Estimates for ideal, clean interfaces

[ML-estimated r2SCAN+rVV10] I41md NbP(001) on P63/mmc WSe2(0001) (remark: this method failed a lab check: work of separation): work of separation = 1.5 J/m2
[ML-estimated r2SCAN+rVV10] hexagonal YGa₂(101̄1)/fcc Ac(110) stack: work of separation = 1.9 J/m2
[ML-estimated r2SCAN+rVV10] rhombohedral Pd₂₀Te₇(011̄2)/cubic KMgF₃(100) stack (remark: this method failed a lab check: work of separation): work of separation = 0.4 J/m2
[ML-estimated r2SCAN+rVV10] rhombohedral Ti₅Al₂C₃(0001)/hexagonal Zr(0001) stack: work of separation = 3.7 J/m2
[ML-estimated r2SCAN+rVV10] P42/mnm RuO2(101) on Pnma SnSe(100) (remark: this method failed a lab check: work of separation): work of separation = 0.9 J/m2
[ML-estimated r2SCAN+rVV10] F-43m LiAlSi(100) on Imma BaPbO3(100): work of separation = 3.5 J/m2
[ML-estimated r2SCAN+rVV10] hexagonal YCu₅(101̄0)/trigonal BaMg₂Sb₂(0001) stack (remark: this method failed a lab check: work of separation): work of separation = 1.5 J/m2
[ML-estimated r2SCAN+rVV10] cubic AcH₂(111)/cubic TmMg(100) stack: work of separation = 1.6 J/m2
[ML-estimated r2SCAN+rVV10] α-Pa(101)/β′-NbRu(111) stack: work of separation = 5.2 J/m2
[ML-estimated r2SCAN+rVV10] rhombohedral Sb(0001)/delafossite PtCoO₂(0001) stack: work of separation = 3 J/m2
[ML-estimated r2SCAN+rVV10] 413 MAX phase AlTi₄N₃(0001)/orthorhombic CaAg(111) stack: work of separation = 2.4 J/m2
[ML-estimated r2SCAN+rVV10] tetragonal BaTiO₃(110)/rock-salt KH(100) stack: work of separation = 0.4 J/m2
[ML-estimated r2SCAN+rVV10] Pmmn Cu3Sn(021) on Fm-3m Al(100): work of separation = 2.1 J/m2
[ML-estimated r2SCAN+rVV10] Pa-3 PtP2(100) on I41/a BaWO4(001): work of separation = 0.8 J/m2
[ML-estimated r2SCAN+rVV10] Ru(0001)/KBr(001) (remark: this method failed a lab check: a work of adhesion's change between two substrates): work of separation = 0.6 J/m2
[ML-estimated r2SCAN+rVV10] hcp Er(0001)/orthorhombic BaCO₃(100) stack (remark: this method failed a lab check: work of separation): work of separation = 1.4 J/m2